# Estimates from a network trained on simulations (not first-principles results)

Th5Cu5H12Cl18 [Ama2]; ML-r2SCAN+U; estimated energy gap 3.0 eV
MnGa2Se2 [P63/mmc]; ML-r2SCAN+rVV10; estimated energy gap 0.7 eV
Au$_{8}$Ge$_{8}$LaSc$_{7}$ [No. 156]; ML-r²SCAN; estimated energy gap 0.0 eV
La2PdSiO6 [P-1]; ML-r²SCAN; estimated energy gap 1.8 eV
Fe$_{3}$Ru$_{2}$Sm$_{3}$ [No. 63]; ML-r²SCAN (remark: 4f levels left out); estimated energy gap 0.0 eV
Co$_{5}$Hf$_{6}$Ir [No. 71]; ML-r²SCAN; estimated energy gap 0.0 eV
AsTe$_{2}$Y$_{3}$ [No. 164]; ML-r2SCAN+rVV10; estimated energy gap 0.0 eV
B$_{2}$O$_{6}$UYb [No. 35]; ML-r2SCAN+U; estimated energy gap 0.0 eV
CaO$_{6}$RuSm [No. 215]; ML-r²SCAN (remark: 4f levels left out); estimated energy gap 0.0 eV
Cu$_{16}$Ge$_{7}$Mg$_{8}$S$_{14}$Te$_{16}$ [No. 60]; ML-r²SCAN; estimated energy gap 0.7 eV
O$_{5}$Sn$_{2}$W [No. 12]; ML-r²SCAN; estimated energy gap 2.6 eV
As$_{2}$Fr$_{2}$LiSc [No. 72]; ML-r2SCAN+rVV10; estimated energy gap 1.4 eV